Estimates, from a fitted model

# ML-estimated band gap [eV]
FeNaO10S2Sn is 2.59
ZnAlPO is 2.47
Si4Pb2O9F2 is 5.01
TlTa3Se2O12 is 3.69
CdIBr is 3.78
Ge0.8Sn0.2O2 is 4.28
SnNa2S3 is 2.73
GdSb2IO4 is 2.03